Estimates for ideal, clean interfaces

P4/mmm CuAu(110) on Fm-3m HfO2(111) | ML-predicted r²SCAN+rVV10 (remark: this method failed a lab check: work of separation) | work of separation (WoS): 0.87 J m-2